Neural-network predictions for materials that may not exist (not simulated directly)

- Zn3In in No. 221, Zn/In site exchange, charge: 0: ML-r2SCAN total energy change on exchanging the positions of two nearby atoms 0.12 eV
- La4Si3O12 in No. 4, La/Si site exchange, charge: 0: ML-r2SCAN total energy change on exchanging the positions of two nearby atoms 4.43 eV
- Mg3TiO5 in No. 67, Mg/Ti site exchange, charge: 0: ML-r2SCAN total energy change on exchanging the positions of two nearby atoms 0.77 eV
- α-Pt12Si5, Pt/Si site exchange, charge: 0: ML-r2SCAN total energy change on exchanging the positions of two nearby atoms 2.01 eV
- FeCo7 in No. 225, Co/Fe site exchange, charge: 0: ML-r2SCAN total energy change on exchanging the positions of two nearby atoms -0.02 eV
- NbZn2 in No. 70, Nb/Zn site exchange, charge: 0: ML-r2SCAN total energy change on exchanging the positions of two nearby atoms 2.03 eV
- Y2W2O7 in No. 227, W/Y site exchange, charge: 0: ML-r2SCAN total energy change on exchanging the positions of two nearby atoms 2.80 eV
- Ca27Po2S25 in No. 71, Po/S site exchange, charge: 0: ML-r2SCAN+rVV10 total energy change on exchanging the positions of two nearby atoms 0.20 eV